Surrogate-model predictions

{"formula": "P63/m Nb3Te4(10-10) on P21/c TaON(100)", "xc": "surrogate r2SCAN+rVV10", "remark": "this method failed a lab check: work of separation", "work of separation [J m⁻²]": 1.3}
{"formula": "P63/mmc MoTe2(0001) on Cmce LaOS(110)", "xc": "surrogate r2SCAN+rVV10", "work of separation [J m⁻²]": 0.4}
{"formula": "cubic YB6(111)/tetragonal Ba2ZnN2(001) stack", "xc": "surrogate r2SCAN+rVV10", "remark": "this method failed a lab check: work of separation", "work of separation [J m⁻²]": 0.9}
{"formula": "tetragonal NbPd3(101)/cubic Ag(111) stack", "xc": "surrogate r2SCAN+rVV10", "work of separation [J m⁻²]": 2.8}
{"formula": "monoclinic LaVO4(010)/rhombohedral YOF(0001) stack", "xc": "surrogate r2SCAN+rVV10", "work of separation [J m⁻²]": 0.6}
{"formula": "RuAl(110) on TiAl-ended Ti3AlC(001) (antiperovskite structure)", "xc": "surrogate r2SCAN+rVV10", "remark": "this method has passed no lab check, and failed one on pairs that react", "work of separation [J m⁻²]": 3.9}
{"formula": "cubic Cu(110)/rhombohedral Ni3S2(10-11) stack", "xc": "surrogate r2SCAN+rVV10", "work of separation [J m⁻²]": 2}
{"formula": "I4/mmm ZrAl3(001) on P21/c ZnAs2(100)", "xc": "surrogate r2SCAN+rVV10", "remark": "this method failed a lab check: work of separation", "work of separation [J m⁻²]": 1.3}
{"formula": "cubic TbHg(110)/tetragonal GeO2(100) stack", "xc": "surrogate r2SCAN+rVV10", "remark": "this method failed a lab check: work of separation", "work of separation [J m⁻²]": 3.2}
{"formula": "cubic Pd16S7(110)/cubic Nb3Pt(110) stack", "xc": "surrogate r2SCAN+rVV10", "work of separation [J m⁻²]": 4.5}
{"formula": "tetragonal TaMoN(001)/orthorhombic TiB(101) stack", "xc": "surrogate r2SCAN+rVV10", "work of separation [J m⁻²]": 2.9}
{"formula": "tetragonal W5Si3(110)/SiO2(110) [I-42d] stack", "xc": "surrogate r2SCAN+rVV10", "remark": "this method failed a lab check: work of separation", "work of separation [J m⁻²]": 2.1}
{"formula": "rhombohedral RbTmO2(0001)/orthorhombic Li2PdO2(011) stack", "xc": "surrogate r2SCAN+rVV10", "work of separation [J m⁻²]": 0.4}
{"formula": "tetragonal Mo2B(001)/cubic Ag(110) stack", "xc": "surrogate r2SCAN+rVV10", "work of separation [J m⁻²]": 2.7}
{"formula": "hexagonal RhTe(10-10)/tetragonal AlInAs2(001) [zincblende (100)] stack", "xc": "surrogate r2SCAN+rVV10", "remark": "this method failed a lab check: work of separation", "work of separation [J m⁻²]": 0.8}